# Learned estimates of DFT results for real and hypothetical materials (not calculations)

compound	theory	remark	mass density (ρ) [g/cm3]
amorphous Si$_{30}$Sn$_{3.3}$O$_{66.7}$	ML-r²SCAN+rVV10	a learned potential made the glass	2.58
amorphous Sn$_{17.5}$Ti$_{13.8}$Ga$_{2.4}$O$_{66.3}$	ML-r²SCAN+rVV10	a learned potential made the glass	5.50
amorphous GaGeSbTe (atomic ratio Ga:Ge:Sb:Te = 24:22:32:22)	ML-r²SCAN+rVV10	a learned potential made the glass	5.65
amorphous Fe66Sr26Mg8 oxynitride with 12% N	ML-r²SCAN+rVV10	a learned potential made the glass	4.73
amorphous GeTeSe (atomic ratio Ge:Te:Se = 25:17:58)	ML-r²SCAN+rVV10	a learned potential made the glass	4.44
amorphous Hf–Si–Al–O–N (28.9 at.% Hf, 6.1 at.% Si, 1.1 at.% Al, 47.9 at.% O and 16 at.% N)	ML-r²SCAN+rVV10	a learned potential made the glass	8.51
amorphous Si85Mg15 oxynitride with 17% N	ML-r²SCAN+rVV10	a learned potential made the glass	2.52
amorphous Si80Ni20 oxynitride with 14% N	ML-r²SCAN+rVV10	a learned potential made the glass	2.69
amorphous Al$_{28.6}$La$_{6.7}$Si$_{3.9}$O$_{60.8}$	ML-r²SCAN+rVV10	a learned potential made the glass	3.76
amorphous GaAgAsSe (atomic ratio Ga:Ag:As:Se = 38:21:18:23)	ML-r²SCAN+rVV10	a learned potential made the glass	6.07
amorphous SiTeS (atomic ratio Si:Te:S = 40:15:45)	ML-r²SCAN+rVV10	a learned potential made the glass	2.52
amorphous Si61Al30La9 oxide	ML-r²SCAN+rVV10	a learned potential made the glass	2.85
amorphous Sn$_{13.1}$In$_{12.7}$Ga$_{11.6}$O$_{62.6}$	ML-r²SCAN+rVV10	a learned potential made the glass	6.36
amorphous GaAsSe (atomic ratio Ga:As:Se = 12:23:65)	ML-r²SCAN+rVV10	a learned potential made the glass	4.48
amorphous Zn$_{39.8}$Al$_{8.2}$O$_{52}$	ML-r²SCAN+rVV10	a learned potential made the glass	5.02
amorphous Si56La32P12 oxynitride with 29% N	ML-r²SCAN+rVV10	a learned potential made the glass	4.11